# Output of a DFT surrogate for known or invented materials (not calculations)

Bi7ScTh11Sb (I4/mmm, No. 139) by ML-r2SCAN+rVV10 -> universal anisotropy index (5G_V/GR + KV/KR − 6) 1.06
Na2MgSnSe4 (I-42m) by ML-r2SCAN shifted to the HSE06 gap -> birefringence Δn at long wavelengths 0.154
BiNaSr2O6 (P21/c, No. 14) by ML-r2SCAN -> phonon contribution to the Helmholtz free energy (T = 100 K) 50.4 meV atom⁻¹
BiNiCu2La5Te8 (Pm, No. 6) by ML-r2SCAN+rVV10 -> electrical resistivity times electron mean free path (ρ·λ) for transport along the best axis 89 ×10⁻¹⁶ Ω m²
Ru7Co2Ta4ZrY2 (Imma, No. 74) by ML-r2SCAN -> spin polarization at the Fermi level 4 %
Gd2Ag2O2SeS (P4mm) by ML-r2SCAN -> (k_t²)_max 0.30 %
Ca4LiNaGe2 (Ibca, No. 73) by ML-r2SCAN -> total DOS at the Fermi energy 0.245 per eV per atom
La4Ra3O9 (R3, No. 146) by ML-r2SCAN -> maximum energy harvesting figure of merit 0.83 GPa
C12I11Cl2HgNO3 (P-1) by ML-r2SCAN + SOC -> conduction-band spin-splitting coefficient α 0.0000 eV Å
Hf2YYbB4 (Fm-3m, No. 225) by ML-r2SCAN -> ΘD 448 K
NiCu3S4 (I-42m, No. 121) by ML-r2SCAN -> ΘD 273 K
Al4YN5 (Pca21, No. 29) by ML-r2SCAN+rVV10 -> predicted rate of change of the minimum vertical gap with the natural logarithm of volume -3.03 eV